# Estimates from a network trained on simulations for possibly hypothetical materials

[ML-HSE] KRhAs₂O₇ (space group P2₁/c, monoclinic): estimated energy gap = 3.34 eV
[ML-HSE] Na₄SiSnH₁₂ (space group P6̄, hexagonal): estimated energy gap = 3.61 eV
[ML-HSE] BaRaEr₄Be₂O₁₀ (space group P1̄, triclinic) (remark: 4f levels left out): estimated energy gap = 5.65 eV
[ML-HSE] PdHfSe2 (space group P21/c): estimated energy gap = 0.79 eV
[ML-HSE] NaMg₃SbO₆ (space group C2, monoclinic): estimated energy gap = 5.02 eV
[ML-G0W0 with spin-orbit coupling] Na₈Nb₇O₂₀(PO₆)(O₂)₃ (space group P1, triclinic): estimated energy gap = 5.09 eV
[ML-HSE] YPd₄Au₇ (space group P1̄, triclinic): estimated energy gap = 0.00 eV
[ML-HSE] Sr₅Te₃O₁₄ (space group Aea2, orthorhombic): estimated energy gap = 4.00 eV
[ML-DD-r2SCANH] LiH (lithium hydride) (space group Fm3̄m, cubic): estimated energy gap = 5.29 eV
[ML-HSE] SrTh₁₀AlBi₇ (space group Pnma, orthorhombic): estimated energy gap = 0.00 eV
[ML-HSE] Mn₄O₃F₅ (space group Imm2, orthorhombic): estimated energy gap = 0.99 eV
[ML-HSE] Ba₄CaS₅ (space group R3̄m, rhombohedral): estimated energy gap = 2.98 eV
[ML-HSE] K₆Ba₁₆Sr₈Te₂₇ (space group Pbam, orthorhombic): estimated energy gap = 2.24 eV
[ML-HSE] CsMg3CdP3 (space group Pmm2): estimated energy gap = 1.93 eV
[ML-HSE] As₂TeS (space group Imm2, orthorhombic): estimated energy gap = 0.03 eV
[ML-HSE] Y₂TcO₅ (space group I4/m, tetragonal): estimated energy gap = 2.15 eV
[ML-HSE] Ni3B2N (space group Pnma): estimated energy gap = 0.00 eV
[ML-HSE] Tl₂NiCoF₆ (space group Fm3̄m, cubic): estimated energy gap = 4.57 eV
[ML-HSE] Pd3S(PS4)3 (space group P21/m): estimated energy gap = 0.08 eV
[ML-HSE] Rb₃PaO₄ (space group P2/c, monoclinic): estimated energy gap = 4.64 eV
[ML-HSEsol] Li₂Ca₂(O₂)₃ (space group C2/m, monoclinic): estimated energy gap = 4.95 eV
[ML-HSE] K₂ZrW₃O₁₂ (space group R3̄m, rhombohedral): estimated energy gap = 3.96 eV
[ML-HSE] AgSbTeS (space group C2/m, monoclinic): estimated energy gap = 0.96 eV
[ML-GW (G0W0 from r2SCAN)] Ba4LaTiGaO10 (space group I4/mmm): estimated energy gap = 3.13 eV
[ML-HSE] Ba₂MnV₃Fe₃O₁₄ (space group Pm, monoclinic): estimated energy gap = 2.04 eV
[ML-DD-r2SCANH with spin-orbit coupling] TlGaS2 (space group C2/m): estimated energy gap = 2.47 eV
[ML-G0W0 with spin-orbit coupling] BaCaAc₄S₈ (space group Pnma, orthorhombic): estimated energy gap = 3.16 eV
[ML-GW (G0W0 from HSE06)] Mo2TeS3 (space group P3m1): estimated energy gap = 0.72 eV
[ML-HSE] NiPd₂Te₂ (space group P6̄2m, hexagonal): estimated energy gap = 0.00 eV
[ML-HSEsol] AuIn26Sc26I (space group R3m): estimated energy gap = 0.00 eV
[ML-HSE] Eu₃P₂S₈ (space group R3̄c, rhombohedral): estimated energy gap = 2.20 eV
[ML-HSEsol] La₁₁CdSn₄Se₁₆ (space group Cm, monoclinic): estimated energy gap = 0.00 eV